Formula & Theory & Remark & W$_{sep}$ [J/m^2] \\
\hline
Na$_{2}$HgO$_{2}$(001)/CuAlTe$_{2}$(001) stack & ML-r²SCAN+rVV10 & this method failed a lab check & 0.19 \\
HfGe$_{2}$(010)/GeS(100) stack, fit 2 & ML-r²SCAN+rVV10 & this method failed a lab check & 1.29 \\
MoP(10-10)/CuAlS$_{2}$(101) stack & ML-r²SCAN+rVV10 & this method failed a lab check & 0.86 \\
CrN(100)/BiAlO$_{3}$(11-20) stack & ML-r²SCAN+rVV10 & this method failed a lab check & 1.85 \\
NbGa$_{3}$(101)/trigonal GeO$_{2}$(01-11) stack, fit 2 & ML-r²SCAN+rVV10 & this method failed a lab check & 2.23 \\
hexagonal GaN(10-10)/TiC(100) stack & ML-r²SCAN+rVV10 & this method failed a lab check & 1.81 \\
C2/c Pd5B2(100) on Pm-3m Cu3Au(100) & ML-r²SCAN+rVV10 & this method failed a lab check & 3.34 \\
MgI$_{2}$(0001)/HfRu(111) stack & ML-r²SCAN+rVV10 & this method failed a lab check & 0.76 \\
Pmmn Cu3Al(100) on P-31c Ti6O(0001) & ML-r²SCAN+rVV10 & this method failed a lab check & 4.08 \\
IrGe(001)/AlN(11-20) stack & ML-r²SCAN+rVV10 & this method failed a lab check & 1.92 \\
RuO$_{2}$(100)/monoclinic BiVO$_{4}$(010) stack & ML-r²SCAN+rVV10 & this method failed a lab check & 1.40 \\
F-43m ZnTe(111)B on Pbam Bi2Al4O9(010) & ML-r²SCAN+rVV10 & this method failed a lab check & 0.49 \\